Output of a DFT surrogate for materials that may not exist (not first-principles results).

Q: What does ML-DFT-r2SCAN give for orthorhombic Sr5Ge2P6 (Pbam) (at a temperature of 300 K)?
A: The median relaxation time of heat-carrying phonons is 12.4 ps.

Task: estimate the ML-DFT-r2SCAN result for monoclinic Au-Tl-Zr compound AuTl2Zr3 (Cm).
Answer: magnetic moment 0.000 μB/atom